Output of a DFT surrogate for materials that may not exist (not calculations).

Crystal, Space group, Functional, Result
VAu6Ni5, Cmmm, ML-DFT (r2SCAN), predicted band gap 0.00 eV
VNiSc6O12, R-3, ML-DFT (r2SCAN), K0 183 GPa
Pnma SrTa2O6 (001)/Pnma LaCrO3 (100), -, ML-r²SCAN+rVV10 with HSE06 band edges, hole barrier from SrTa2O6 into LaCrO3 -1.27 eV
Mg2AlSbTe2, Pmn21, ML-r²SCAN+rVV10, K0 43.0 GPa